Machine-learning estimates, not calculations

According to estimated hybrid DFT (HSE06), the Y–Ta complex (Y_Sc–Ta_Sc) in cubic Sc2O3 (remark: shallow levels aren't counted) has a double donor level (+1/+2) above Ev of 4.5 eV.

According to surrogate hybrid DFT (HSE06), the Li–Ba complex (Li_Hf–Ba_Hf) in monoclinic HfO2 (P2_1/c, monoclinic) (remark: shallow levels aren't counted) has an acceptor level (−1/0) above Ev of 0.98 eV.

According to ML-predicted hybrid DFT (HSE06), the Cl–C complex (Cl_i–C_Al) in α-Al2O3 (R-3c, rhombohedral) (remark: shallow levels aren't counted) has a donor level (0/+1) above Ev of 3.02 eV.

At the surrogate hybrid DFT (HSE06) level, the Si–As complex (Si_Al–As_N) in w-AlN (remark: shallow levels aren't counted) shows a transition level (−1/+1) above Ev of 5.07 eV.

According to estimated hybrid DFT (HSE06), the Cl–In complex (Cl_i–In_Zr) in monoclinic ZrO2 (P2_1/c, monoclinic) (remark: shallow levels aren't counted) has an acceptor level (−1/0) above Ev of 2.63 eV.

At the ML-predicted hybrid DFT (HSE06) level, La on Ga's site next to S on Sb's site in zinc-blende GaSb (F-43m) (remark: shallow levels aren't counted) shows a transition level (−1/+1) above Ev of 0.67 eV.

At the ML-estimated hybrid DFT (HSE06) level, the Cd–As complex (Cd_Ga–As_Ga) in wurtzite GaN (remark: shallow levels aren't counted) shows a transition level (−1/+1) above Ev of 2.94 eV.

At the estimated hybrid DFT (HSE06) level, the Li–F complex (Li_i–F_O) in hexagonal La2O3 (P-3m1, trigonal) (remark: shallow levels aren't counted) shows a transition level (0/+2) above Ev of 4.75 eV.

According to surrogate hybrid DFT (HSE06), the W–In complex (W_Zr–In_Zr) in ordered Hf0.5Zr0.5O2 (Pc, monoclinic) (an ordered alloy) (remark: shallow levels aren't counted) has a transition level (−4/−2) above Ev of 5.16 eV.

At the ML-hybrid DFT (HSE06) level, the Fe–B complex (Fe_Ga–B_Ga) in β-Ga2O3 (remark: shallow levels aren't counted) shows a donor level (0/+1) above Ev of 0.8 eV.

According to ML-estimated hybrid DFT (HSE06), Cl on S's site next to Y on Mo's site in 2H-MoS2 (P63/mmc) (remark: shallow levels aren't counted) has an acceptor level (−1/0) above Ev of 0.25 eV.

According to surrogate hybrid DFT (HSE06), the N–F complex (N_Si–F_Si) in diamond cubic Si (Fd-3m, cubic) (remark: shallow levels aren't counted) has a donor level (0/+1) above Ev of 0.78 eV.

At the surrogate hybrid DFT (HSE06) level, the Sr–C complex (Sr_Si–C_Si) in alpha-quartz SiO2 (P3_221, trigonal) (remark: shallow levels aren't counted) shows an acceptor level (−1/0) above Ev of 2.54 eV.

According to surrogate hybrid DFT (HSE06), the S–C complex (S_Si–C_Si) in zinc-blende Si0.5Ge0.5 (an ordered alloy) (remark: shallow levels aren't counted) has a double donor level (+1/+2) above Ev of 0.34 eV.

According to surrogate hybrid DFT (HSE06), the Mg–Ga complex (Mg_Ga–Ga_Zn) in ZnGaInO4 (P2/m, monoclinic) (an ordered alloy) (remark: shallow levels aren't counted) has a donor level (0/+1) above Ev of 0.05 eV.

At the ML-predicted hybrid DFT (HSE06) level, the Lu–Hf complex (Lu_Zn–Hf_Zn) in sphalerite ZnTe (remark: shallow levels aren't counted) shows a transition level (+1/+3) above Ev of 1.12 eV.

At the ML-hybrid DFT (HSE06) level, vanadium (V, which isn't a vacancy) on Si's site next to interstitial Cr in 4H-SiC (P63mc) (remark: shallow levels aren't counted) shows a double donor level (+1/+2) above Ev of 0.53 eV.

According to ML-predicted hybrid DFT (HSE06), the Zr–Mo complex (Zr_Y–Mo_Y) in cubic Y2O3 (Ia-3, cubic) (remark: shallow levels aren't counted) has an acceptor level (−1/0) above Ev of 5.03 eV.

At the surrogate hybrid DFT (HSE06) level, Cl on Ge's site next to interstitial H in diamond-cubic Ge (Fd-3m) (remark: shallow levels aren't counted) shows a donor level (0/+1) above Ev of 0.45 eV.

According to ML-hybrid DFT (HSE06), the Ni–Cl complex (Ni_i–Cl_Se) in 2H-WSe2 (remark: shallow levels aren't counted) has a double donor level (+1/+2) above Ev of 0.3 eV.

At the estimated hybrid DFT (HSE06) level, the I–C complex (I_F–C_F) in CaF2 (Fm-3m, cubic) (remark: shallow levels aren't counted) shows a transition level (+5/+7) above Ev of 0.61 eV.

According to estimated hybrid DFT (HSE06), the Ga–C complex (Ga_Si–C_Si) in sinoite (Si2N2O) (remark: shallow levels aren't counted) has a donor level (0/+1) above Ev of 0.2 eV.

At the ML-hybrid DFT (HSE06) level, the Ti–Ga complex (Ti_Si–Ga_N) in beta-Si3N4 (remark: shallow levels aren't counted) shows a triple donor level (+2/+3) above Ev of 0.21 eV.

At the ML-predicted hybrid DFT (HSE06) level, the vacancy–F complex (V_S–F_S) in cubic ZnS (remark: shallow levels aren't counted) shows a transition level (−1/+1) above Ev of 2.6 eV.